Estimates from a network trained on simulations for possibly hypothetical materials (not first-principles results)

crystal & functional & remark & electron barrier [eV] \\
\hline
tetragonal MoSi$_{2}$(001) on hexagonal YCuO$_{2}$(10$\bar{1}$0) & ML-r2SCAN+rVV10 with HSE06 band edges & this method failed a lab check & 1.58 \\
P63/mmc Mg(10-10) on Fm-3m NaH(100) & ML-r2SCAN+rVV10 with HSE06 band edges & this method failed a lab check & 1.69 \\
body-centered cubic Na(100) on orthorhombic AlGaN$_{2}$(100) [wurtzite (11-20)] & ML-r2SCAN+rVV10 with HSE06 band edges & this method failed a lab check & 1.76 \\
orthorhombic BaAg$_{2}$(011) on cubic BP(110) & ML-r2SCAN+rVV10 with HSE06 band edges & this method failed a lab check & 1.05 \\
tetragonal NbRu(101) on orthorhombic Sb$_{2}$S$_{3}$(100) & ML-r2SCAN+rVV10 with HSE06 band edges & this method failed a lab check & 0.78 \\
P63/mmc Be(0001) on P63/mmc WS2(0001) & ML-r2SCAN+rVV10 with HSE06 band edges & this method failed a lab check & 1.16 \\
cubic SrPd$_{2}$(100) on cubic PbS(100) & ML-r2SCAN+rVV10 with HSE06 band edges & this method failed a lab check & -0.11 \\
H-phase Ti$_{2}$AlN(0001) on α-GaF$_{3}$(0001), fit 2 & ML-r2SCAN+rVV10 with HSE06 band edges & this method failed a lab check & 0.90 \\
trigonal Zr$_{5}$Te$_{6}$(11$\bar{2}$0) on tetragonal CuInSe$_{2}$(101) & ML-r2SCAN+rVV10 with HSE06 band edges & this method failed a lab check & -0.07 \\
hexagonal Ru(0001) on orthorhombic Sc$_{2}$S$_{3}$(001), fit 2 & ML-r2SCAN+rVV10 with HSE06 band edges & this method failed a lab check & 0.17 \\
hexagonal Ta$_{2}$AlC(0001) on orthorhombic Bi$_{2}$TeO$_{6}$(111) & ML-r2SCAN+rVV10 with HSE06 band edges & this method failed a lab check & 0.20 \\
cubic VH$_{2}$(110) on cubic TlBr(110) & ML-r2SCAN+rVV10 with HSE06 band edges & this method failed a lab check & -0.18 \\
CaCu5-type YCo$_{5}$(10$\bar{1}$0) on cubic InSb(110) & ML-r2SCAN+rVV10 with HSE06 band edges & this method failed a lab check & -0.20 \\
face-centered cubic Pb(111) on orthorhombic Ag$_{2}$SiO$_{3}$(001) & ML-r2SCAN+rVV10 with HSE06 band edges & this method failed a lab check & 0.47 \\
hexagonal WC(11$\bar{2}$0) on cubic BAs(110) & ML-r2SCAN+rVV10 with HSE06 band edges & this method failed a lab check & 1.25 \\
tetragonal Fe$_{2}$B(001) on GaSe(0001) [P6$_{3}$/mmc] & ML-r2SCAN+rVV10 with HSE06 band edges & this method failed a lab check & 0.71 \\
trigonal ZrTe$_{2}$(0001) on tetragonal ScPO$_{4}$(100) & ML-r2SCAN+rVV10 with HSE06 band edges & this method failed a lab check & 2.67 \\
Fd-3m Ti2C(111) on C2/c CaAl4O7(11-1) & ML-r2SCAN+rVV10 with HSE06 band edges & this method failed a lab check & 1.17 \\
tetragonal CuAl$_{2}$(110) on rhombohedral Ag$_{3}$AsSe$_{3}$(11$\bar{2}$0) & ML-r2SCAN+rVV10 with HSE06 band edges & this method failed a lab check & 0.89 \\
cubic V$_{3}$Sn(100) on B1 MgO(100), fit 2 & ML-r2SCAN+rVV10 with HSE06 band edges & this method failed a lab check & 2.46 \\
cubic ScSb(100) on rhombohedral NaBiO$_{3}$(0001) & ML-r2SCAN+rVV10 with HSE06 band edges & this method failed a lab check & -0.68 \\
Pm-3m PrMg(110) on P63mc CdSe(10-10) & ML-r2SCAN+rVV10 with HSE06 band edges & this method failed a lab check; 4f levels left out & -0.25 \\
orthorhombic ScGe(111) on tetragonal CuGaTe$_{2}$(110) & ML-r2SCAN+rVV10 with HSE06 band edges & this method failed a lab check & 0.65 \\
P-31m Ta2N(11-2-1) on P213 RuSi(100) & ML-r2SCAN+rVV10 with HSE06 band edges & this method failed a lab check & 0.43 \\
α-Th(110) on orthorhombic AlInN$_{2}$(100) [wurtzite (11-20)] & ML-r2SCAN+rVV10 with HSE06 band edges & this method failed a lab check & 0.47 \\
NaCl-type TbAs(100) on tetragonal Ag$_{4}$SiO$_{4}$(110) & ML-r2SCAN+rVV10 with HSE06 band edges & this method failed a lab check; 4f levels left out & 0.40 \\
hexagonal Ru(10$\bar{1}$0) on hexagonal LaSeF(10$\bar{1}$0), fit 3 & ML-r2SCAN+rVV10 with HSE06 band edges & this method failed a lab check & 0.83 \\
D8m W$_{5}$Si$_{3}$(110) on β-SiB$_{3}$(010) & ML-r2SCAN+rVV10 with HSE06 band edges & this method failed a lab check & 0.80 \\
tetragonal ZrH$_{2}$(112) on cubic CdS(110) & ML-r2SCAN+rVV10 with HSE06 band edges & this method failed a lab check & 0.06 \\
cubic LaS(100) on cubic ZnS(110) & ML-r2SCAN+rVV10 with HSE06 band edges & this method failed a lab check & 0.88 \\
I4/mcm V5Si3(100) on Pnma YAlO3(001) & ML-r2SCAN+rVV10 with HSE06 band edges & this method failed a lab check & 2.97 \\
orthorhombic Pd$_{2}$B(101) on tetragonal CuAlSe$_{2}$(110) & ML-r2SCAN+rVV10 with HSE06 band edges & this method failed a lab check & 1.32 \\